# Neural-network predictions

ML-HSE06 predicts that Cu2Ge (Pnma) has an estimated band-gap energy of 0.00 eV.
ML-HSE06 gives C12H8N2O4S3 (P2_12_12) an estimated band-gap energy of 2.92 eV.
ML-HSE06 predicts that K4TeO5 (P-1) has an estimated band-gap energy of 3.68 eV.
ML-HSE06 gives potassium indium arsenide (K3In13As10) (R3m) an estimated band-gap energy of 0.34 eV.
ML-HSE06 predicts that potassium barium cobalt hydride (KBaCoH6) (F-43m) has an estimated band-gap energy of 4.20 eV.
ML-HSE06 predicts that HfCo4P2 (P42/mnm) has an estimated band-gap energy of 0.00 eV.
ML-evGW0 gives Ni3CoO6 (Pc) an estimated band-gap energy of 0.56 eV.
ML-HSE06 predicts that cesium dysprosium bismuth telluride (CsDyBi2Te5) (Pnma) (remark: 4f levels left out) has an estimated band-gap energy of 1.43 eV.
ML-HSE06 predicts that cesium calcium thallium oxide (Cs3CaTlO3) (I2_12_12_1) has an estimated band-gap energy of 2.88 eV.
ML-HSE06 predicts that Yb3BiIr2RhO10 (Cmc2_1) has an estimated band-gap energy of 0.08 eV.
ML-DD-r2SCANH with spin-orbit coupling predicts that zirconium titanium oxide (Zr2TiO6) (Ama2) has an estimated band-gap energy of 5.28 eV.
ML-HSE06 predicts that Ba3Bi6SbTe6Cl3O25 (Cmc2_1) has an estimated band-gap energy of 3.64 eV.
ML-HSE06 gives potassium manganese cerium telluride (KMnCe2Te8) (P-3m1) an estimated band-gap energy of 0.00 eV.
ML-HSE06 gives CsCeTl4As2Cl5 (P2_1/m) an estimated band-gap energy of 0.87 eV.
ML-HSE06 predicts that AlV6Si2W (Pnma) has an estimated band-gap energy of 0.00 eV.
ML-GW (G0W0 from r2SCAN) predicts that BaY2Si2O7F2 (P-1) has an estimated band-gap energy of 8.33 eV.
ML-HSE06 predicts that cadmium hafnium oxide (Cd3HfO6) (R-3c) has an estimated band-gap energy of 0.50 eV.
ML-HSEsol gives Mg24B2Te13Se13 (R3) an estimated band-gap energy of 2.24 eV.
ML-HSE06 predicts that RbNaThGeS4 (P2_1/m) has an estimated band-gap energy of 2.45 eV.
ML-HSE06 gives BiSiF7 (P2_1/c) an estimated band-gap energy of 7.03 eV.
ML-HSE06 gives In2SiF6 (P-3m1) an estimated band-gap energy of 4.47 eV.
ML-PBE0 gives TlMg15ScSi7O32 (Pm) an estimated band-gap energy of 5.32 eV.
ML-HSE06 gives chromium tantalum oxide (CrTa2O7) (I-4m2) an estimated band-gap energy of 1.38 eV.
ML-HSE06 predicts that ordered GaTe0.5S0.5 (Pnma) has an estimated band-gap energy of 1.78 eV.
ML-HSE06 gives In3Cu6B3TeS13 (P1) an estimated band-gap energy of 1.67 eV.
ML-HSE06 gives HfSb5Se12 (P-1) an estimated band-gap energy of 0.05 eV.
ML-HSE06 gives Pd7SnSb2Y2 (C222_1) an estimated band-gap energy of 0.00 eV.
ML-QSGW predicts that SrCaV3AgO10 (P-1) has an estimated band-gap energy of 5.52 eV.
ML-HSE06 gives scandium copper silicide (ScCu6Si2) (P-3m1) an estimated band-gap energy of 0.00 eV.
ML-evGW0 predicts that Be2Al3GaPN7 (Cmcm) has an estimated band-gap energy of 5.87 eV.
ML-DD-r2SCANH with spin-orbit coupling gives SrTiSi2O7 (C2) an estimated band-gap energy of 6.23 eV.
ML-HSE06 predicts that strontium palladium titanium oxide (Sr2PdTiO5) (Cmcm) has an estimated band-gap energy of 2.48 eV.